ML estimates for known or invented materials (not first-principles results).

Q: What does ML-r2SCAN give for ZnSnO3 (R-3) (at 300 K)?
A: The heat-capacity-weighted phonon–phonon linewidth in per cent of frequency is 2.6.

Q: What does ML-r2SCAN give for RbBi(SeO₄)₂ (P3̄) (evaluated at temperature T = 300 K)?
A: The heat-capacity-weighted phonon–phonon linewidth in per cent of frequency is 7.4.

Task: estimate the ML-r2SCAN+rVV10 result for TlFeOBr₄ (P1) (evaluated at temperature T = 300 K).
Answer: heat-capacity-weighted phonon–phonon linewidth in per cent of frequency 5.6

Q: What does ML-r2SCAN+rVV10 give for RbZnIn₂P₃ (Ama2) (evaluated at temperature T = 300 K)?
A: The heat-capacity-weighted phonon–phonon linewidth in per cent of frequency is 2.9.

Q: What does ML-r2SCAN+rVV10 give for chalcopyrite-ordered GaSb₀.₅As₀.₅ (evaluated at temperature T = 300 K)?
A: The heat-capacity-weighted phonon–phonon linewidth in per cent of frequency is 0.5.

Task: estimate the ML-r2SCAN+rVV10 result for kesterite Ag₂ZnSnTe₄ (evaluated at temperature T = 300 K).
Answer: heat-capacity-weighted phonon–phonon linewidth in per cent of frequency 3.6

Task: estimate the ML-r2SCAN result for CsPaB₂O₆ (Pmn2₁) (evaluated at temperature T = 300 K).
Answer: heat-capacity-weighted phonon–phonon linewidth in per cent of frequency 5.9

Q: What does ML-r2SCAN+U+rVV10 give for In₂UBr₆ (P2₁/c) (evaluated at temperature T = 300 K)?
A: The heat-capacity-weighted phonon–phonon linewidth in per cent of frequency is 7.9.

Task: estimate the ML-r2SCAN+U result for Ba₄Ca₈Mn₃Re₆O₃₆ (P2₁) (evaluated at temperature T = 300 K).
Answer: heat-capacity-weighted phonon–phonon linewidth in per cent of frequency 3.1

Task: estimate the ML-r2SCAN+rVV10 result for Ba₂Ca₂BiPSe (I4mm) (evaluated at temperature T = 300 K).
Answer: heat-capacity-weighted phonon–phonon linewidth in per cent of frequency 4.0

Q: What does ML-r2SCAN give for SnIrSe (P21/c) (at 300 K)?
A: The heat-capacity-weighted phonon–phonon linewidth in per cent of frequency is 0.5.

Task: estimate the ML-r2SCAN result for BeSnAsP (Cc) (evaluated at temperature T = 300 K).
Answer: heat-capacity-weighted phonon–phonon linewidth in per cent of frequency 0.4

Task: estimate the ML-r2SCAN+U result for MgMn₂O₅ (Cmcm) (evaluated at temperature T = 300 K).
Answer: heat-capacity-weighted phonon–phonon linewidth in per cent of frequency 1.3

Q: What does ML-r2SCAN give for Na3BO3 (Pnma) (at 300 K)?
A: The heat-capacity-weighted phonon–phonon linewidth in per cent of frequency is 4.3.

Q: What does ML-r2SCAN give for GeTa₂O₇ (Cm) (evaluated at temperature T = 300 K)?
A: The heat-capacity-weighted phonon–phonon linewidth in per cent of frequency is 2.2.

Q: What does ML-r2SCAN give for Be3TaBO7 (P-1) (at 300 K)?
A: The heat-capacity-weighted phonon–phonon linewidth in per cent of frequency is 0.9.